Values estimated by a neural network:

With ML-r2SCAN+rVV10, we obtain for Ba3AsSb2 (P1, No. 1) a Tr(κL)/3 of the isotopically pure material at 300 K (BTE, r2SCAN functional) of 1.18 W m⁻¹ K⁻¹.
Calculations on NbP2S6 (P1, No. 1) (at 300 K) with ML-r2SCAN+rVV10 yield an isotopically pure lattice thermal conductivity of 4.2 W m⁻¹ K⁻¹.
With ML-r2SCAN+U, we obtain for KCuPO4 (R3m, No. 160) (at 300 K) an isotopically pure lattice thermal conductivity of 1.51 W m⁻¹ K⁻¹.
Calculations on Y3ScS6 (Pnnm, No. 58) (at 300 K) with ML-DFT-r2SCAN yield an isotopically pure lattice thermal conductivity of 2.27 W m⁻¹ K⁻¹.
With ML-r2SCAN+rVV10, we obtain for Mg2ThS4 (Imma, No. 74) (temperature: 300) a Tr(κL)/3 of the isotopically pure material at 300 K (BTE, r2SCAN functional) of 5.0 W m⁻¹ K⁻¹.
Calculations on C2Ge2O7 (C2/c, No. 15) with ML-DFT-r2SCAN yield a Tr(κL)/3 of the isotopically pure material at 300 K (BTE, r2SCAN functional) of 1.43 W m⁻¹ K⁻¹.
Calculations on Ca3InAs3 (Pnma) with ML-r2SCAN+rVV10 yield a Tr(κL)/3 of the isotopically pure material at 300 K (BTE, r2SCAN functional) of 1.75 W m⁻¹ K⁻¹.
With ML-DFT-r2SCAN, we obtain for Na4OI2 (I4/mmm) (temperature: 300) a Tr(κL)/3 of the isotopically pure material at 300 K (BTE, r2SCAN functional) of 1.31 W m⁻¹ K⁻¹.